- IrB6O12 in R-3: ML-r2SCAN+rVV10 electron band mass 12.9 m_e
- YIrGeH6 in C2/m: ML-DFT (r2SCAN) electron band mass 0.55 m_e
- Na3CeF8 in I-42d: ML-DFT (r2SCAN) electron band mass 23.9 m_e
- K6NpSc2Br13F2 in P-4m2: ML-r2SCAN+rVV10 electron band mass 18.3 m_e
- PtF4 in Ccce: ML-r2SCAN+rVV10 electron band mass 2.69 m_e
- Rb2HgNpCl6 in R3: ML-r2SCAN+rVV10 electron band mass 24.2 m_e
- HgPtF6 in R-3: ML-DFT (r2SCAN) electron band mass 0.99 m_e
- K2CrCl5·H2O in Pnma: ML-r2SCAN+U electron band mass 8.2 m_e
- BaTiSe3 in Cmc21: ML-DFT (r2SCAN) electron band mass 0.63 m_e
- Ag7B7Te7As2S10 in P21/c: ML-r2SCAN+rVV10 electron band mass 1.01 m_e
- BaCaGd2SbPO8 in P-1: ML-r2SCAN+U electron band mass 3.4 m_e
- Na18TeS6O2 in I4/mmm: ML-DFT (r2SCAN) electron band mass 0.31 m_e
- Sc2GeBr2 in R-3m: ML-r2SCAN+rVV10 electron band mass 0.46 m_e
- Hg6Sn7S20 in C2/c: ML-r2SCAN+rVV10 electron band mass 0.198 m_e
- LaIn6CuSnS12 in Pmmn: ML-DFT (r2SCAN) electron band mass 0.276 m_e
- Pb3Bi2Se6 in R-3m: ML-r2SCAN+rVV10 electron band mass 0.211 m_e
- Cu2Nb3MoO12 in P21: ML-r2SCAN+U electron band mass 6.0 m_e
- RuAsSe in P21: ML-DFT (r2SCAN) electron band mass 1.87 m_e
- MgAl3NOF12 in P21/c: ML-r2SCAN+rVV10 electron band mass 24.7 m_e
- Ta2TiRuO8 in Pmn21: ML-r2SCAN+U electron band mass 2.44 m_e
- LiLaGeO4 in Pbcn: ML-DFT (r2SCAN) electron band mass 0.56 m_e
- Fr4OsO4 in C2/m: ML-r2SCAN+rVV10 electron band mass 9.5 m_e
- TlLi2InCl6 in P-31m: ML-r2SCAN+rVV10 electron band mass 0.95 m_e
- C20H14N2O2 in P21/c: ML-r2SCAN+rVV10 electron band mass 4.7 m_e